Surrogate-model predictions

## zircon, ZrSiO4, +1 state of interstitial Al atoms
ML-estimated r2SCAN results
migration barrier: 1.38 eV

## bixbyite In2O3, nearest-neighbour pair of Ag occupying one In site and one W atom in place of a host In atom
ML-estimated HSE06 results
remark: shallow levels aren't counted
+2/+1 level relative to the VBM: 0.52 eV

## wurtzite GaN, Na_Ga-H_i pair
estimated HSE06 results
remark: shallow levels aren't counted
thermodynamic 0/-1 level above the valence band: 0.65 eV

## WC-type TaN, vacancy-assisted Li on Ta sites (with V_Ta)
estimated r2SCAN results
activation energy for migration: 2.95 eV

## 4H-SiC, Bi occupying one C site immediately neighbouring the Sb-on-Si substitution
ML-predicted HSE06 results
charge-conserving binding energy for Bi_C(-1) + Sb_Si(+1) → Bi_C–Sb_Si(0): 0.58 eV

## monoclinic ZrO2, Ta_Zr-K_i complex
ML-HSE06 results
remark: shallow levels aren't counted
ε(0/-1) − E_V: 5.11 eV

## polar orthorhombic HfO2, substitutional Lu on the Hf sublattice next to a Na atom at an interstitial site
ML-estimated HSE06 results
charge-neutral pair binding energy: 5.39 eV

## alpha-quartz GeO2, Se at a site normally held by O next to La at a site normally held by Ge
ML-estimated HSE06 results
pair binding energy for a Fermi level at the host's own trapped hole's level: 2.17 eV

## beta-Si3N4 (P63/m), interstitial H paired with one Li atom in an interstitial position at nearest-neighbour distance
ML-HSE06 results
remark: shallow levels aren't counted
location of ε(+2/0) above the valence band edge: 2.33 eV

## SnO2 (P42/mnm), Ba migration by the vacancy mechanism, rutile, on Sn's site, paired with a vacancy of Sn, charge -6
estimated r2SCAN results
activation energy for migration: 2.9 eV

## α-quartz SiO2, Fe on Si's site next to a vacancy of Si
estimated HSE06 results
binding energy of the -5 complex: -1.58 eV

## YOF (R-3m), Sn migration by the interstitial mechanism, rhombohedral, charge 0
surrogate r2SCAN results
hopping barrier for long-range diffusion: 1.63 eV